# Output of a DFT surrogate for possibly hypothetical materials

At the ML-r2SCAN+rVV10 with HSE06 band edges level, Ba₅Nb₄O₁₅(0001) (P3̄m1) with a TiSi(001) (Pnma) overlayer (remark: this method failed a lab check) shows an electron barrier of 0.32 eV.
According to ML-r2SCAN+rVV10, a-P₀.₃₄Ba₀.₃₃B₀.₂₅Mg₀.₀₈Ox (remark: a learned potential made the glass) has a Young's modulus of 43.1 GPa.
At the ML-HSE level, CaAu₂Sn [Pnma, orthorhombic] shows an estimated band gap of 0.00 eV.
According to ML-r2SCAN+rVV10, a dilute P dopant in aluminium (Al) [R3̄m, rhombohedral] has a heat of solution from its element of 0.63 eV.
According to ML-r2SCAN+U+rVV10, NaUI4Cl2 [C2] has a mean electron mass of 13.1 m_e.
According to ML-r2SCAN+rVV10 with HSE06 band edges, KTbS₂(0001) (R3̄m) on Si(111) (Fd3̄m) (remark: 4f levels left out) has a valence offset (film less substrate) of 0.10 eV.
At the ML model of the study of adsorption in HSE06 (starting from r2SCAN's structures) level, a (001)-oriented surface of diboron trioxide (B₂O₃) [Cmc2₁, orthorhombic] shows an adsorption energy of OH by HSE06 of 1.93 eV.
According to ML-r²SCAN, the (01-12) surface of TiCoRu2Al2 [P-3m1] has a surface energy of 2.57 J/m2.
At the ML-r²SCAN level, a-Ge–As–Te–S (13 at.% Ge, 42 at.% As, 2 at.% Te and 43 at.% S) (remark: a learned potential made the glass) shows a static dielectric constant of 9.7.
At the ML-r²SCAN level, the amorphous SiO₂/HfO₂ interface modified by an oxide layer of 75 at.% Be and 25 at.% Pm on a cation basis (remark: a learned potential made the glass; this method failed a lab check; the HfO2 is largely crystalline) shows a threshold shift of -0.128 V.
According to ML-r2SCAN+rVV10, LiBSe₂ [P2₁/c, monoclinic] (calculated at 300 K) has an isotopically pure lattice thermal conductivity of 2.40 W/(m K).
According to ML-r²SCAN, GaN(0001̄) with a Sc₃Si₅ overlayer has an interface energy of -0.04 J/m².